Estimates, from a fitted model

# ML-estimated band gap [eV]; ML-estimated coefficient of thermal conductivity [W/m·K]; ML-estimated mean atomic volume [Å³/atom]; ML-estimated shear modulus [GPa]; ML-estimated thermal expansion coefficient [×10⁻⁶ K⁻¹]
KAsS$_{2}$: 2.23 1.51 27.6 8 32.6
Dy$_{4}$GaYS$_{9}$: 2.53 1.16 21.9 34 11.4
NbCu$_{3}$Se$_{0.09}$S$_{3.91}$: 2.57 3.77 20.4 25 11.5
Li$_{2}$O$_{5}$ (Pnma): 1.95 2.29 9.80 23 33.0
Ba$_{0.924}$Sr$_{0.8}$H$_{2.447}$Cl: 3.41 1.77 19.52 22 19.7
Cs2Ce(PO4)2: 2.71 2.15 17.98 22 14.1
YbV$_{2}$GdO$_{8}$: 3.56 4.98 13.50 50 4.3
C0.99Cd0.01: 5.02 1135 6.01 460 1.5
Zn$_{2}$Sn$_{0.2}$Si$_{0.8}$S$_{4}$: 3.28 2.15 20.9 26 8.6
CaLa$_{0.3}$Ce$_{1.7}$Te$_{4}$: 1.26 0.85 33.1 22 13.4
Bi2Cl12Cs4Pd: 1.86 0.352 32.3 7.9 33.1
Sb$_{2}$Te$_{2.32}$Se$_{0.68}$: 0.33 1.00 30.8 19 17.0
Zn$_{0.83}$Hg$_{0.17}$Se: 1.63 1.84 23.6 25 7.2
ScYSe3 (Cmcm): 1.34 1.57 24.0 32 13.0
Na2.97Ag0.03AlO3: 4.14 2.77 13.27 30 17.9
Ti0.75V1.25N3.03O0.12: 0.84 6.5 11.06 80 8.2
Ag$_{0.51}$Al$_{0.9}$Se$_{2.49}$ (I-42d): 2.27 0.80 24.8 16 10.6
Ba$_{2}$La$_{5.4}$Y$_{0.6}$O$_{11}$: 4.89 1.40 17.34 48 12.4
Sc$_{2}$SSeI$_{2}$: 2.16 2.19 29.5 16 16.9
Ag$_{1.6}$Na$_{1.4}$YCl$_{6}$: 4.23 0.495 25.3 8 27.0
KMg$_{3}$H$_{2}$N$_{3}$: 3.27 4.95 12.89 34 14.3
MgGeTeO$_{6}$: 4.46 8.4 10.73 78 7.7
MnCl$_{1.88}$Br$_{0.12}$: 5.30 1.96 23.7 12 21.4
Sr$_{2}$AgBr$_{2}$F$_{3}$: 4.34 0.93 20.2 21 23.2
LiBaAs: 1.31 2.04 26.9 27 17.7
Ti0.08V0.92MoO5: 1.52 3.36 13.84 30 14.7
Ba3Al2P4: 1.78 1.52 27.8 28 11.4
Sc$_{2}$Cd$_{3}$Cu$_{2}$S$_{2}$O$_{5}$: 2.19 2.18 14.32 41 11.7
Na$_{0.95}$K$_{0.05}$ScS$_{2}$: 3.14 3.87 20.1 36 16.8
CsAgS2: 2.04 0.56 29.8 7.7 27.0
ZnTi2(VO5)2 (P21/c): 2.42 2.22 11.99 50 7.7
SiHgPbSe$_{4}$: 1.84 0.431 26.7 15 14.6